The following values are all machine-learning estimates of the named functional's results, rather than calculations or measurements. Some random noise has been added.

At the ML-predicted HSE06 level, the binding energy (drop in energy from two distant neutral defects to one neutral pair) for a pair of adjacent defects in SiGe comprising one Ta atom in place of a host Ge atom and the Y-on-Si substitution is 3.3 eV.
ML-predicted HSE06 puts the pair stabilization energy (energy saved by combining two neutral defects into a neutral complex) for Sn substituting for Ge directly beside interstitial Zr in Ge at 0.4 eV.
For the pair binding energy (energy of the isolated neutral defects minus that of the neutral pair) of the nearest-neighbour pair of a substitutional Pt atom and an interstitial N atom in germanium, ML-predicted HSE06 yields 1.0 eV.
The short answer is that the ML-predicted HSE06 pair stabilization energy (energy saved by combining two neutral defects into a neutral complex) for P on the Ge sublattice and Nb substituting for Si side by side in SiGe, ordered as zinc blende (the real alloy is random) is 1.43 eV.
Result for the complex formed when one Ag atom in an interstitial position joins the vacancy-centred TeV cluster in Si, ML-predicted HSE06 level, neutral-interstitial binding energy: 4.1 eV.
ML-predicted HSE06 interstitial trapping energy (energy before capture minus energy after, neutral charge states throughout) for a dopant-vacancy complex of composition AlV in Ge (Fd-3m) after capturing one O atom in an interstitial position: 2.3 eV.
The entry for substitutional Sn on the Si site adjacent to vanadium substituting for Si in SiGe, ordered as zinc blende (the real alloy is random) records the ML-predicted HSE06 complex binding energy (sum of the two neutral formation energies minus that of the neutral pair) as about 0.11 eV.
ML-predicted HSE06 puts the neutral-pair binding energy (positive when the pair is more stable than its separate neutral parts) for the Pd_i defect in the first coordination shell of W at a site normally held by Ge in SiGe, ordered as zinc blende (the real alloy is random) at about 1.66 eV.
Result for the 1NN complex of vanadium on the Ge sublattice with Cd at a site normally held by Ge in germanium, ML-predicted HSE06 level, neutral binding energy (referenced to the two isolated neutral defects, positive if pairing is favoured): 0.8 eV.
For In occupying one Si site as a nearest neighbour of Hf at an interstitial site in silicon, the neutral-pair binding energy expected from ML-predicted HSE06 is 1.6 eV.
In the ML-predicted HSE06 description of SiGe (F-43m) with a single Cr interstitial sitting right next to one La atom in place of a host Ge atom, the neutral-state binding energy is 2.0 eV.
The entry for one Sb atom in place of a host Si atom and the Zr_i defect on neighbouring sites in Si (Fd-3m) records the ML-predicted HSE06 binding energy (neutral pair relative to its separate neutral parts, positive if bound) as 0.4 eV.
If you need the incremental binding energy (separate cluster and interstitial minus the combined complex, all neutral) for Au at an interstitial site attached to the vacancy-centred Ge3V cluster in Si, ML-predicted HSE06 gives about 5.4 eV.
